Estimates, from a fitted model

# ML-estimated characteristic Debye temperature [kelvin]; ML-estimated bulk modulus [gigapascals]; ML-estimated ΔH_f [eV atom⁻¹]; ML-estimated highest phonon frequency [cm^-1]
Ba0.85Rh3IrP12 450 150 -0.72 496
Bi3F11NSb 220 43 -2.14 762
Sr3CoRhO4.2S1.8 (R-3c, No. 167) 320 100 -2.14 630
Ta2Sb 240 130 -0.19 222
ScNiAs 430 130 -1.06 274
Ti0.1Zr0.9As1.4Se0.5 350 110 -1.09 276
HfPd2Si 240 170 -0.89 279
YZn9N7 470 150 -0.37 609
NiSb3 240 90 -0.17 230
Nd2Mn3P7Au9 210 110 -0.47 336
HoMn2C2 440 140 -0.37 726
SbAl10Fe2 450 100 -0.23 406
La2GaFeGeO7 410 140 -2.72 777
NdAlAu2 170 100 -0.79 223
In4Co (I41/acd, No. 142) 230 68 -0.07 217
Hf2Fe3Si5 480 180 -0.61 458